Surrogate-model predictions

1. BN in P63/mmc, Co migration by the interstitial mechanism, hexagonal, charge +1: ML-predicted HSE06 migration barrier 0.24 eV
2. TiO2 in I41/amd, Ge migration by the interstitial mechanism, anatase, charge +2: surrogate r²SCAN migration barrier 1.13 eV
3. ZnO, interstitial germanium (Ge_i) diffusion, q=0: surrogate r²SCAN migration barrier 0.96 eV
4. TiC in Fm-3m, cubic, sulfur–vacancy pair moving on the titanium sublattice, rock-salt: estimated r²SCAN migration barrier 4.95 eV
5. Ge in Fd-3m, vanadium migration by the interstitial mechanism, diamond-cubic, charge +3: ML-estimated HSE06 migration barrier 1.23 eV
6. SrTiO3 in I4/mcm, Mo migration by the interstitial mechanism, tetragonal, charge +3: ML-r²SCAN migration barrier 2.4 eV
7. Sc2O3 in Ia-3, cubic, interstitial selenium (Se_i) diffusion, bixbyite, q=+2: estimated HSE06 migration barrier 1.75 eV
8. SiC in F-43m, Ta migration by the interstitial mechanism, 3C, charge 0: estimated r²SCAN migration barrier 1.59 eV
9. AlN in P63mc, Re migration by the interstitial mechanism, wurtzite, charge +2: ML-estimated r²SCAN migration barrier 1.95 eV
10. CdTe, interstitial lanthanum (La_i) diffusion, q=+3: estimated HSE06 migration barrier 1.15 eV
11. HfO2 in P21/c, monoclinic, interstitial tungsten (W_i) diffusion, monoclinic, q=+6: surrogate r²SCAN migration barrier 2.45 eV
12. Si2N2O in Cmc21, C migration by the interstitial mechanism, orthorhombic, charge +2: estimated r²SCAN migration barrier 1.43 eV
13. Y2O3 in Ia-3, cubic, tungsten–vacancy pair moving on the yttrium sublattice, bixbyite, q=0: surrogate HSE06 migration barrier 3.41 eV
14. HfSiO4 in I41/amd, tetragonal, interstitial tantalum (Ta_i) diffusion, zircon-type, q=0: estimated HSE06 migration barrier 0.69 eV
15. Mo, potassium–vacancy pair moving on the molybdenum sublattice: surrogate r²SCAN migration barrier 1.84 eV
16. MgO, interstitial cobalt (Co_i) diffusion, q=+2: ML-r²SCAN migration barrier 0.52 eV
17. SiO2 in P3221, trigonal, interstitial hydrogen (H_i) diffusion, α-quartz, q=+1: estimated HSE06 migration barrier 0.44 eV
18. SiGe in F-43m, Br migration by the interstitial mechanism, ordered zinc-blende, charge +3: estimated r²SCAN migration barrier 1.92 eV
19. HfZrO4 in Pc, monoclinic, interstitial chromium (Cr_i) diffusion, ordered ferroelectric, q=+6: estimated r²SCAN migration barrier 2.48 eV
20. ZnTe in F-43m, Si migration by the interstitial mechanism, zinc-blende, charge -2: surrogate r²SCAN migration barrier 0.81 eV
21. AlAs, interstitial oxygen (O_i) diffusion, q=0: ML-predicted r²SCAN migration barrier 2.09 eV
22. WSe2 in P63/mmc, hexagonal, interstitial sulfur (S_i) diffusion, bulk 2H, q=-2: estimated HSE06 migration barrier 1.46 eV
23. Nb in Im-3m, B migration by the interstitial mechanism, bcc: ML-estimated r²SCAN migration barrier 1.01 eV
24. La2O3 in P-3m1, trigonal, interstitial zirconium (Zr_i) diffusion, hexagonal, q=+4: ML-r²SCAN migration barrier 1.82 eV